Properties predicted by machine learning

ML-DFT (r2SCAN) gives Ca4Pt2Ge5 [P2/m] a Q_LSP (−ε′/ε″) at 633 nm of 0.2.
ML-r2SCAN+rVV10 predicts that Sb2Te9At3Pb3 [P-4m2] has an atomisation energy per atom including spin-orbit effects of 2.2 eV per atom.
ML-r2SCAN + SOC gives Li2Ba2CeS5 [C2/m] a r2SCAN+SOC band gap of 1.1 eV.
ML-DFT (r2SCAN) gives Ba7Hf5W2Br2O21 [R-3m] an elastic tensor component C44 of 60 GPa.